Surrogate-model predictions

4H-SiC, V_Si defect adjacent to Sb on the Si sublattice by ML-predicted HSE06 (remark: shallow levels aren't counted) → (-1/-2) level measured from the valence band maximum 2.31 eV
monoclinic HfO2, nearest-neighbour configuration of a vacancy on the Hf sublattice and the O_i defect by ML-HSE06 (remark: shallow levels aren't counted) → ε(0/-2) above the valence band maximum 1.98 eV